Estimates, from a fitted model

Columns: ML-estimated elastic constant C33 [GPa]; ML-estimated bulk modulus [GPa]; ML-estimated Debye temperature θ_D [K]
Tm6TeO12 is 290 169 429
KLiWO4 is 41.2 25.3 245
LuNi<sub>2</sub>Ga<sub>2</sub>C is 220 147 297
GaNi<sub>3</sub>Te<sub>6</sub>S is 100 59 218
Zn<sub>3</sub>Fe<sub>4</sub>F<sub>14</sub> is 148 100 411
SrICl is 42.2 30.7 182
Sb<sub>1.92</sub>N<sub>0.08</sub> is 51 40.6 201
Al<sub>0.93</sub>H<sub>0.035</sub>Hf<sub>0.0175</sub>NTi<sub>0.0175</sub> is 329 192 861
Cs0.3K2.7GaF6 is 64 35.7 298
CuBrF is 27.3 22.7 194
BeSb<sub>2</sub>O<sub>4</sub> (I4, No. 79) is 108 39.3 277
YIr2B2C is 368 240 342
I4/mmm HgH is 35.2 21.1 113
NbV<sub>3</sub>Cr<sub>2</sub>O<sub>13</sub> is 177 72 460
ClC<sub>3</sub> is 27.0 15.0 260
KLuSe2 is 75 42.0 232